Estimated by a model fitted to DFT

Q: What does ML-r2SCAN+rVV10 give for Fm-3m Cu(110) on Pnma Ni2Si(001)?
A: The work of separation is 4.16 J/m².

Q: What does ML-r2SCAN+rVV10 give for TaSb2 (20-1) on top of Pb (111)?
A: The work of separation is 1.02 J/m².

Q: What does ML-r2SCAN+rVV10 give for CaF2 (111) on top of GeAsSe (001)?
A: The work of separation is 0.22 J/m².

Task: estimate the ML-r2SCAN+rVV10 result for hexagonal CdS (10-10) on top of BeTe (111)B.
Answer: work of separation 0.84 J/m²

Task: estimate the ML-r2SCAN+rVV10 result for HfMo2 (110) on top of LaGaO3 (100) (remark: this method failed a lab check: work of separation).
Answer: work of separation 3.14 J/m²

Q: What does ML-r2SCAN+rVV10 give for SrHg (110) on top of Ba2MgWO6 (100) (remark: this method failed a lab check: work of separation)?
A: The work of separation is 1.54 J/m².

Q: What does ML-r2SCAN+rVV10 give for BaF2 (110) on top of Li3NbO4 (110)?
A: The work of separation is 0.84 J/m².

Q: What does ML-r2SCAN+rVV10 give for the Mg (0001)–α-silicon nitride-structured Si3N4 (10−10) interface (remark: this method failed its lab check)?
A: The work of separation is 2.25 J/m².

Q: What does ML-r2SCAN+rVV10 give for ZrSi2 (010) on top of hexagonal NbN (10-11)?
A: The work of separation is 4.26 J/m².

Q: What does ML-r2SCAN+rVV10 give for the Cu (111)–Pd-terminated PdCoO2 (0001) interface (remark: this method has passed no lab check, and failed one on pairs that react)?
A: The work of separation is 4.21 J/m².

Q: What does ML-r2SCAN+rVV10 give for TaN (10-11) [P-6m2] on top of Sm2O2Se (01-11) (remark: this method failed a lab check: work of separation)?
A: The work of separation is 2.61 J/m².

Q: What does ML-r2SCAN+rVV10 give for P-6m2 TaN(10-11) on Fm-3m Li3Sb(110) (remark: this method failed a lab check: work of separation)?
A: The work of separation is 1.96 J/m².

Task: estimate the ML-r2SCAN+rVV10 result for the Ce (111)–Hf-terminated SrHfO3 (101) interface (remark: this method failed a lab check: a work of adhesion's change between two substrates).
Answer: work of separation 1.84 J/m²

Task: estimate the ML-r2SCAN+rVV10 result for Fm-3m MgS(100) on Fd-3m Si(110).
Answer: work of separation 0.7 J/m²

Q: What does ML-r2SCAN+rVV10 give for SrH2 (001) on top of BaAgSb (10-12)?
A: The work of separation is 0.68 J/m².

Q: What does ML-r2SCAN+rVV10 give for LaPd3 (110) on top of Ca2SnO4 (010) (remark: this method failed a lab check: work of separation)?
A: The work of separation is 2.58 J/m².

Task: estimate the ML-r2SCAN+rVV10 result for the Pt3Sn (111)–N-terminated tungsten carbide-structured TaN (0001) interface (remark: this method has passed no lab check, and failed one on pairs that react).
Answer: work of separation 2.09 J/m²

Q: What does ML-r2SCAN+rVV10 give for Pd (111) on top of ZnSe (111)A (remark: this method failed a lab check: work of separation)?
A: The work of separation is 1.4 J/m².

Q: What does ML-r2SCAN+rVV10 give for K2MgH4 (001) on top of SrSnO3 (010)?
A: The work of separation is 1.88 J/m².

Q: What does ML-r2SCAN+rVV10 give for MgBr2 (0001) on top of SrZnO2 (001)?
A: The work of separation is 0.37 J/m².

Q: What does ML-r2SCAN+rVV10 give for the Nb (110)–GaPO4 (01−12) interface (remark: this method failed a lab check: a work of adhesion's change between two substrates)?
A: The work of separation is 2.27 J/m².

Task: estimate the ML-r2SCAN+rVV10 result for Ti2AlC (0001) on top of HgIn (11-20).
Answer: work of separation 2.99 J/m²

Task: estimate the ML-r2SCAN+rVV10 result for the Sn (100)–Sr-terminated SrHfO3 (010) interface (remark: this method failed a lab check: a work of adhesion's change between two substrates).
Answer: work of separation 0.71 J/m²

Q: What does ML-r2SCAN+rVV10 give for β-Co (110) on top of TaS3 (10-1)?
A: The work of separation is 2.06 J/m².

Q: What does ML-r2SCAN+rVV10 give for F-43m ZnS(110) on Pmc21 InGaN2(100) [wurtzite (11-20)]?
A: The work of separation is 0.95 J/m².

Q: What does ML-r2SCAN+rVV10 give for Lu2Ti2O7 (100) on top of CdSnP2 (110)?
A: The work of separation is 0.8 J/m².

Task: estimate the ML-r2SCAN+rVV10 result for WC (11-20) on top of NdHg (100).
Answer: work of separation 3.38 J/m²

Q: What does ML-r2SCAN+rVV10 give for Pt3Sn(111) on RuO2(101) (rutile structure) (remark: this method has passed no lab check, and failed one on pairs that react)?
A: The work of separation is 1.73 J/m².

Task: estimate the ML-r2SCAN+rVV10 result for P-3m1 BaMg2As2(0001) on R-3m Sr3P2O8(0001).
Answer: work of separation 0.65 J/m²

Task: estimate the ML-r2SCAN+rVV10 result for the Be (0001)–Si-terminated CoSi (111) interface (remark: this method has passed no lab check, and failed one on pairs that react).
Answer: work of separation 3.6 J/m²

Task: estimate the ML-r2SCAN+rVV10 result for AuSn (10-10) on top of Tl (0001).
Answer: work of separation 1.04 J/m²

Task: estimate the ML-r2SCAN+rVV10 result for MgAu (100) on top of CuInSe2 (110) (remark: this method failed a lab check: work of separation).
Answer: work of separation 1.31 J/m²